Surrogate-model predictions

Within ML-predicted r²SCAN+rVV10, Nb3Au(100)/Sr3SiO(010) (remark: this method failed a lab check: work of separation) is found to have a work of separation of 2.03 J/m².

Within ML-predicted r²SCAN+rVV10, NbGa3(001)/Cu2ZnSiTe4(001) (remark: this method failed a lab check: work of separation) is found to have a work of separation of 1.33 J/m².

YH2(111)/HoMg(100) was studied in ML-predicted r²SCAN+rVV10, where its work of separation equals 1.52 J/m².

Within ML-predicted r²SCAN+rVV10, Al(001) on TaN-ended Ta2N(−12−11) (ε-Fe2N type) (remark: this method has passed no lab check, and failed one on pairs that react) is found to have a work of separation of 3.09 J/m².

Within ML-predicted r²SCAN+rVV10, CuZn(110) on BaO-ended BaZrO3(001) (cubic perovskite structure) (remark: this method failed a lab check: a work of adhesion's change between two substrates) is found to have a work of separation of 0.81 J/m².

Hf(0001) on MgB2(10−11) (aluminium diboride type) was studied in ML-predicted r²SCAN+rVV10 (remark: this method has passed no lab check, and failed one on pairs that react), where its work of separation equals 4.09 J/m².

Within ML-predicted r²SCAN+rVV10, TeO2(101)/OsSb2(110) is found to have a work of separation of 0.5 J/m².

Within ML-predicted r²SCAN+rVV10, P213 PdGa(111) on Pm-3n Mo3Si(111) is found to have a work of separation of 4.19 J/m².

TiGe2(001)/InS(010) was studied in ML-predicted r²SCAN+rVV10 (remark: this method failed a lab check: work of separation), where its work of separation equals 1.38 J/m².

Within ML-predicted r²SCAN+rVV10, La(001) on Ga2O3(11−20) (corundum structure) (remark: this method failed a lab check: a work of adhesion's change between two substrates) is found to have a work of separation of 3.05 J/m².

Within ML-predicted r²SCAN+rVV10, P63/mmc Hf(10-11) on P63/mmc Ti2GaN(0001) is found to have a work of separation of 4.15 J/m².

AuZn(111)/Ti5Si3(0001) was studied in ML-predicted r²SCAN+rVV10, where its work of separation equals 3.69 J/m².

Within ML-predicted r²SCAN+rVV10, Co2FeAl(100)/DyNiSb(100) (remark: this method failed a lab check: work of separation) is found to have a work of separation of 3.04 J/m².

Yb(111)/ZrRu(100) was studied in ML-predicted r²SCAN+rVV10, where its work of separation equals 3.3 J/m².

Within ML-predicted r²SCAN+rVV10, P2/c ScNbO4(110) on Cmc21 BaZnF4(010) is found to have a work of separation of 0.72 J/m².

P63/mmc TaS2(0001) on Pm-3m SrHg(100) was studied in ML-predicted r²SCAN+rVV10, where its work of separation equals 2.41 J/m².

Pnnm CrB4(001) on Fm-3m Ar(111) was studied in ML-predicted r²SCAN+rVV10 (remark: this method failed a lab check: work of separation), where its work of separation equals 0.26 J/m².

HoHg(110)/CaTiO3(010) was studied in ML-predicted r²SCAN+rVV10 (remark: this method failed a lab check: work of separation), where its work of separation equals 2.24 J/m².

GdScO3(110)/YScO3(110) was studied in ML-predicted r²SCAN+rVV10, where its work of separation equals 3.99 J/m².

Within ML-predicted r²SCAN+rVV10, Ti2AlN(0001)/YNi2(111) is found to have a work of separation of 3.7 J/m².

Within ML-predicted r²SCAN+rVV10, Si(100)/HoN(100) is found to have a work of separation of 1.69 J/m².

PrCd(111)/Ti3SiC2(0001) was studied in ML-predicted r²SCAN+rVV10, where its work of separation equals 3.39 J/m².

Within ML-predicted r²SCAN+rVV10, AlGaN2(010) [wurtzite (10-10)]/Ba3P14(010) is found to have a work of separation of 0.98 J/m².

Fm-3m Al(100) on P4/mbm Hf3Ge2(111) was studied in ML-predicted r²SCAN+rVV10, where its work of separation equals 3.07 J/m².